A fitted model's guesses for known or invented materials

Task: estimate the ML-r²SCAN result for V₉Si₂Sb (P4/mmm).
Answer: RMS Fermi velocity 1.98 ×10⁵ m/s

Q: What does ML-r²SCAN give for Ta4VGe3 (I4/mcm)?
A: The RMS Fermi velocity is 3.04 ×10⁵ m/s.

Task: estimate the ML-r²SCAN result for Zr2Rh2Al (Cmmm).
Answer: RMS Fermi velocity 4.67 ×10⁵ m/s

Q: What does ML-r²SCAN give for Hf2MnNi2 (Immm)?
A: The RMS Fermi velocity is 2.73 ×10⁵ m/s.

Q: What does ML-r²SCAN give for Pd₁₄AlNi (P4/mmm)?
A: The RMS Fermi velocity is 3.57 ×10⁵ m/s.

Q: What does ML-r²SCAN give for Sc₃GeO (Pm3̄m)?
A: The RMS Fermi velocity is 3.79 ×10⁵ m/s.

Task: estimate the ML-r2SCAN+rVV10 result for La8Te4OS3 (R-3m).
Answer: RMS Fermi velocity 3.26 ×10⁵ m/s

Q: What does ML-r²SCAN give for Rh₄Sb (Immm)?
A: The RMS Fermi velocity is 2.96 ×10⁵ m/s.

Q: What does ML-r²SCAN give for Hf₄SnSiC₂ (Pm)?
A: The RMS Fermi velocity is 6.05 ×10⁵ m/s.

Task: estimate the ML-r²SCAN result for VMgP (Ima2).
Answer: RMS Fermi velocity 1.92 ×10⁵ m/s

Task: estimate the ML-r²SCAN result for Sr₂₁Y₇Al₄CoCu₁₀ (P4/mmm).
Answer: RMS Fermi velocity 2.15 ×10⁵ m/s

Task: estimate the ML-r²SCAN result for Mg₆Tc₁₆Si₇ (Fm3̄m).
Answer: RMS Fermi velocity 2.15 ×10⁵ m/s

Task: estimate the ML-r²SCAN result for Mn4Al2PtV (P-3m1).
Answer: RMS Fermi velocity 3.56 ×10⁵ m/s

Q: What does ML-r²SCAN give for WMn2Cr (F-43m)?
A: The RMS Fermi velocity is 2.46 ×10⁵ m/s.

Task: estimate the ML-r²SCAN result for Co₇Ti (I4mm).
Answer: RMS Fermi velocity 3.20 ×10⁵ m/s

Task: estimate the ML-r²SCAN result for Tm₅Sn₃O (P6₃/mcm).
Answer: RMS Fermi velocity 2.92 ×10⁵ m/s